Rough figures, taken from calculations and perturbed at random.

Result for a perovskite Ti3AlC(111)/rhombohedral Ba3As2O8(0001) stack (remark: this method failed a lab check: a barrier's change between two metals on one substrate), approximate r2SCAN+rVV10 with HSE06 band edges level, n-SBH: about 0.93 eV.
[approximate r2SCAN with HSE06 band edges] The n-SBH for GaN(0001) covered by ZrRuSi (remark: this method failed its lab check) is 1.1 eV.
In this work, the n-SBH for Hf(0001) on LaOCl(001) (matlockite structure) at the approximate r2SCAN+rVV10 with HSE06 band edges level is 0.68 eV.
The n-SBH that approximate r2SCAN+rVV10 with HSE06 band edges assigns to a hexagonal WC(11-20)/olivine-type Ca2GeO4(010) stack (remark: this method failed a lab check: a barrier's change between two metals on one substrate) is 1.0 eV.
Approximate r2SCAN+rVV10 with HSE06 band edges n-SBH for a hexagonal Ti2GaC(0001)/perovskite NdScO3(100) stack (remark: this method failed a lab check: a barrier's change between two metals on one substrate; 4f levels left out): 1.23 eV.
If approximate r2SCAN with HSE06 band edges is used for ZnO(000-1) covered by Fe2B (remark: this method failed its lab check), the resulting n-SBH is about -0.60 eV.
At the approximate r2SCAN+rVV10 with HSE06 band edges level, the n-SBH for a hexagonal PtSn(10-10)/trigonal Si3N4(10-10) stack (remark: this method failed a lab check: a barrier's change between two metals on one substrate) is about 3.93 eV.
Q: What is the approximate r2SCAN+rVV10 with HSE06 band edges n-SBH for a cubic TaC(100)/tetragonal BPO4(100) stack (remark: this method failed a lab check: a barrier's change between two metals on one substrate)? A: 1.40 eV.
The approximate r2SCAN with HSE06 band edges number for the n-SBH of diamond(100) covered by Rh (remark: this method failed its lab check) is 4.0 eV.
With exchange and correlation described by approximate r2SCAN+rVV10 with HSE06 band edges, the n-SBH for the ML MoSe2/AuIn2(111) interface (remark: this method failed a lab check: a barrier's change between two contacts, against spectra) is 0.89 eV.
Entry for the a-Lu0.7Hf0.3O1.65/4H-SiC heterojunction (remark: a learned potential made the glass; this method failed a lab check: barrier for electrons): approximate r2SCAN with hybrid band edges electron injection barrier = 0.51 eV.
For a monoclinic Pt6Si5(001)/cubic GaN(110) stack (remark: this method failed a lab check: a barrier's change between two metals on one substrate), we find the approximate r2SCAN+rVV10 with HSE06 band edges n-SBH to be 0.6 eV.
